Predictions of a model fitted to DFT for known or invented materials.

ML-HSE06 run on ZnInAsTe (R3m, no. 160), substitutional Sn impurity at the In site (remark: further charges may be stable) finished: transition level below conduction band (+1/0) = 0.01 eV
ML-r2SCAN run on NaLiCeS3 (sodium lithium cerium sulfide) (P2_1/m, no. 11) finished: vibrational free energy (298 K) = -11 meV/atom
ML-r2SCAN run on Cu3Si2 (copper silicide) (R-3m, no. 166) finished: plasmonic quality −ε1/ε2 at 633 nm = 0.67
ML-r2SCAN run on Ag2CdSiS4 (Pmn2_1, no. 31) finished: largest harvesting figure = 2.77 GPa
ML-r2SCAN run on Y4TiIr5 intermetallic (P4/mmm, no. 123) finished: states at Fermi level with spin-orbit coupling = 0.395 per eV per atom
ML-r2SCAN run on La3BO3N2 (Pnma) finished: electron Frohlich coupling = 1.97
ML-r2SCAN run on Pd12Si5 (palladium silicide) (Pm, no. 6) finished: interband ε2 (3 eV) = 11.3
ML-r²SCAN+U run on EuMn2Ni4As2O12 (R-3) finished: density = 6.08 g/cm³
ML-r2SCAN run on Pb2Nb2O7 (lead niobium oxide) (P2_1, no. 4) finished: largest shear d = 67 pC/N
ML-r2SCAN run on Ca2MgSn2Bi2O10 (P-1, no. 2) finished: hole Frohlich coupling = 5.1
ML-HSE06 run on Ba2SrCa3Mg3Sb3As3 (Cmc2_1, no. 36) finished: electronic polarisability = 57.6 Å³ per formula unit
ML-PBEsol run on AgSc (Pmma) finished: density = 6.51 g/cm³